Machine-learning estimates, not calculations

MgAu(111) covered by NbTe4(111); ML-estimated r²SCAN+rVV10; work of separation W_sep 1.29 J m⁻²
BaMg2Bi2(0001) covered by trigonal GeO2(10-10); ML-estimated r²SCAN+rVV10; work of separation W_sep 2.14 J m⁻²
Lu(10-10) covered by Ir(111); ML-estimated r²SCAN+rVV10; work of separation W_sep 5.07 J m⁻²
Ta2N(0001) covered by TiH2(101); ML-estimated r²SCAN+rVV10; work of separation W_sep 4.37 J m⁻²
Imm2 Cu2SnTe3(010) on Pbcn CaB2O4(001); ML-estimated r²SCAN+rVV10 (remark: this method failed a lab check: work of separation); work of separation W_sep 0.26 J m⁻²
Pt(111) in contact with WB(112); ML-estimated r²SCAN+rVV10 (remark: this method has passed no lab check, and failed one on pairs that react); work of separation W_sep 4.35 J m⁻²
Au(111) in contact with NiGe(111); ML-estimated r²SCAN+rVV10 (remark: this method has passed no lab check, and failed one on pairs that react); work of separation W_sep 2.18 J m⁻²
SnNb2O6(100) covered by TiSb2(112); ML-estimated r²SCAN+rVV10 (remark: this method failed a lab check: work of separation); work of separation W_sep 0.97 J m⁻²
GdAlO3(100) covered by Cu2GeS3(010); ML-estimated r²SCAN+rVV10; work of separation W_sep 1.33 J m⁻²
Fd-3m NdMg2(100) on Pmmn TaNi3(010); ML-estimated r²SCAN+rVV10; work of separation W_sep 3.81 J m⁻²
rhombohedral LaAlO3(11-20) covered by LiO(11-20); ML-estimated r²SCAN+rVV10; work of separation W_sep 2.15 J m⁻²
RbHoS2(10-14) covered by BiCuS2(001); ML-estimated r²SCAN+rVV10; work of separation W_sep 0.52 J m⁻²
Pm-3m FeNi3(111) on R-3c RhF3(0001); ML-estimated r²SCAN+rVV10 (remark: this method failed a lab check: work of separation); work of separation W_sep 2.21 J m⁻²
Nb3Si2(100) covered by Pd7Se4(010); ML-estimated r²SCAN+rVV10; work of separation W_sep 3.83 J m⁻²
MnIr(112) covered by HoMg(100); ML-estimated r²SCAN+rVV10; work of separation W_sep 3.63 J m⁻²
Im-3m Mo(100) on P4/nmm BiOBr(001); ML-estimated r²SCAN+rVV10 (remark: this method failed a lab check: work of separation); work of separation W_sep 0.78 J m⁻²
GaF3(0001) covered by ZrRh3(111); ML-estimated r²SCAN+rVV10 (remark: this method failed a lab check: work of separation); work of separation W_sep 2.17 J m⁻²
P4/mbm Nb3Si2(110) on Cmcm YGe(111); ML-estimated r²SCAN+rVV10; work of separation W_sep 2.99 J m⁻²
Ca(111) on NaCl(001) (rock salt structure); ML-estimated r²SCAN+rVV10 (remark: this method failed a lab check: a work of adhesion's change between two substrates); work of separation W_sep 0.23 J m⁻²
Sc2Se3(001) covered by SrNbO3(100); ML-estimated r²SCAN+rVV10 (remark: this method failed a lab check: work of separation); work of separation W_sep 1.68 J m⁻²
Pt3Te4(0001) covered by RhTe(10-11); ML-estimated r²SCAN+rVV10; work of separation W_sep 0.66 J m⁻²
Cmcm TiSi2(010) on Fd-3m LuRh2(111); ML-estimated r²SCAN+rVV10; work of separation W_sep 4.87 J m⁻²
SrTiO3(100) covered by YCo5(10-10); ML-estimated r²SCAN+rVV10 (remark: this method failed a lab check: work of separation); work of separation W_sep 2.29 J m⁻²
Ca2Si(011) covered by TbAs(100); ML-estimated r²SCAN+rVV10 (remark: this method failed a lab check: work of separation); work of separation W_sep 1.1 J m⁻²